Provenance: each value below was estimated by a machine-learned model emulating the named method, and none was calculated or measured. Some random noise has been added.

The ML-estimated r2SCAN functional places the interface segregation energy (referenced to the dopant inside the semiconductor, negative if the best interface site attracts it) for TiAl on SiGe(110) with an extra Cl atom between lattice sites at the interface (remark: an idealized interface) at -2.54 eV.
The interfacial work of separation obtained with ML-estimated r²SCAN+rVV10 for the Pt(111)/SiO2(001) (α-cristobalite structure) interface after the addition of an amount of Cl equivalent to 0.45 ML (remark: this method failed a lab check: a work of adhesion's change between two substrates) is 0.9 J m-2.
Next is Si on Ge's site next to interstitial Hf in alpha-quartz GeO2 (P3121), where ML-estimated HSE06 puts the pair binding energy (isolated defects minus complex) for neutral defects at about 0.1 eV.
Applied to In on a host lattice site at an interface site in the NiAs2/Ge(001) stack (remark: an idealized interface), ML-estimated r2SCAN gives the segregation energy (negative when the best interface site is more stable than a site inside the semiconductor) as -0.8 eV.
With exchange and correlation described by ML-estimated r2SCAN, the relaxed adhesion energy (work per area to split the interface, minimized over which surface keeps the impurity) for the Pd(111)-on-C-terminated WC(0001) (tungsten carbide type) interface carrying 12.5 O atoms per square nanometre (remark: not checked against measurements) is 0.2 J m-2.
Applied to the complex formed when the Au_i defect joins a complex of one vacancy and four Ga on adjoining lattice sites in diamond-cubic Ge (Fd-3m) (remark: all defects neutral), ML-estimated HSE06 gives the interstitial-to-cluster binding energy as about 4.7 eV.
If you need the pairing energy (positive = bound) for neutral defects for the Cu_Ga-Co_i associate in beta-Ga2O3, ML-estimated HSE06 gives 5.3 eV.
Based on ML-estimated HSE06, the binding energy Eb (> 0 is attractive) for neutral pair from neutral constituents for O on Ge's site next to interstitial Cu in diamond-cubic Ge (Fd-3m) is estimated at about 1.5 eV.
Applied to the Bi(0001)/MoSi2(110) (molybdenum disilicide type) boundary decorated with a sheet density of 3.2e14 B atoms per cm² (remark: this method has passed no lab check, and failed one on pairs that react), ML-estimated r²SCAN+rVV10 gives the relaxed work of separation (cost per unit area of detaching the film, with the impurity on the more favourable face) as 1.1 J m-2.
We report the ML-estimated HSE06 association energy for neutral pair from neutral constituents (> 0 is attractive) for Li on Ge's site next to interstitial Pd in diamond-cubic Ge (Fd-3m) as 1.7 eV.
This section concerns the NbNi3/Si(001) interface with the Mn_i defect (remark: an idealized interface), whose interface segregation energy in ML-estimated r2SCAN is about -1.6 eV.
